Task: estimate the ML-r²SCAN result for HfMgNb3VS4 (Cm, monoclinic).
Answer: free-carrier plasma frequency 1.67 eV

Task: estimate the ML-r²SCAN result for Sr7Au2N2 (C2/m).
Answer: free-carrier plasma frequency 1.92 eV